Surrogate-model predictions

formula	theory	remark	interfacial work of separation [J m-2]
Mo (110)/Sb₂Te₃ (0001)	ML-estimated r²SCAN+rVV10	this method failed a lab check: work of separation	2.01
tetragonal ZrO₂ (001)/KMgF₃ (100)	ML-estimated r²SCAN+rVV10	-	0.86
NaBr (110)/BaWO₄ (001)	ML-estimated r²SCAN+rVV10	-	0.41
HoHg (110)/Ge₄As₂Te₇ (0001)	ML-estimated r²SCAN+rVV10	this method failed a lab check: work of separation	1.46
Fm-3m Ni(100) on R-3m Bi4Te3(01-15)	ML-estimated r²SCAN+rVV10	this method failed a lab check: work of separation	2.42
AlNbO₄ (001)/V₂MoO₈ (010)	ML-estimated r²SCAN+rVV10	-	1.43
V₃S (110)/Nb₂B₃ (010)	ML-estimated r²SCAN+rVV10	-	4.75
CuAl (112̄)/Dy (101̄1)	ML-estimated r²SCAN+rVV10	-	2.77
Fm-3m SrO(100) on Pnma GeSe(001)	ML-estimated r²SCAN+rVV10	-	0.89
LaYO₃ (110)/TiNiSn (110)	ML-estimated r²SCAN+rVV10	-	1.61
MgPd (111)/YCu₅ (101̄0)	ML-estimated r²SCAN+rVV10	-	2.82
Zr₃Si (100)/Na₂PtO₂ (011)	ML-estimated r²SCAN+rVV10	this method failed a lab check: work of separation	1.49